Throughout this document, values are a machine-learned model's estimates of what the named functional would produce, not calculations or measurements. Some random noise has been added.

Estimated minimum segregation energy (interface minus semiconductor interior, at the most favourable site) for the fluorine interstitial sitting between the PtAl₂ film and the Si(110) surface (remark: an idealized interface) (ML-estimated r²SCAN): -1.72 eV.
The table lists the ML-estimated r²SCAN interfacial dopant segregation energy for gallium substituting for Si at the Nb₃Ge (A15)/Si(001) interface (remark: an idealized interface) as -1.1 eV.
The value we adopt for the ML-estimated r²SCAN segregation energy (minimum dopant energy over interface sites minus its energy within the semiconductor) of substitutional bismuth on the Ge site at the buried interface of Ni₂Ge (Co2Si type)-covered Ge(001) (remark: an idealized interface) is -1.48 eV.
Q: What is the ML-estimated r²SCAN bulk-to-interface segregation energy for Lu₅Si₃ (relaxed from COD 7222809) on Si(001) with ruthenium at an interstitial site at the interface (remark: an idealized interface)? A: about -2.9 eV.
In this work, the segregation energy (dopant energy at the best interface site minus that inside the semiconductor) for an interstitial vanadium atom located at the Ge(001)/Nb₅Si₃ boundary (remark: an idealized interface) at the ML-estimated r²SCAN level is -3.8 eV.
For the boron interstitial sitting between the EuSi₂ (ThSi2 type) film and the Si(110) surface (remark: an idealized interface), ML-estimated r²SCAN gives the dopant segregation energy (best interface site relative to the semiconductor interior, negative if the interface is preferred) as -3.6 eV.
The value we adopt for the ML-estimated r²SCAN segregation energy of substitutional boron at the plane of contact between a-Ho₂Si₂O₇ and Si(001) (remark: an idealized interface; a learned potential made the glass) is -0.2 eV.
Turning to the LaCu₂ (relaxed from COD 1524225)/Si(111) heterointerface hosting hafnium at an interstitial site (remark: an idealized interface), the ML-estimated r²SCAN segregation energy (dopant energy at the best interface site minus that inside the semiconductor) amounts to -1.11 eV.
Applied to an interface between Ti₃Ir and Si(110) containing an extra palladium atom between lattice sites (remark: an idealized interface), ML-estimated r²SCAN gives the energy of segregation (dopant at the optimal interface site minus dopant in the semiconductor) as -1.37 eV.
Within ML-estimated r²SCAN, the minimum segregation energy (interface minus semiconductor interior, at the most favourable site) for substitutional zinc placed at the Cr₃Ge (A15)-on-Ge(111) interface (remark: an idealized interface) comes to -1.00 eV.
